Surrogate-model predictions

4H-SiC, Ga_C-Ga_Si complex; ML-estimated HSE06; binding energy (positive if they attract) (Ga_C(+2) + Ga_Si(0) → Ga_C–Ga_Si(+2)): 1.44 eV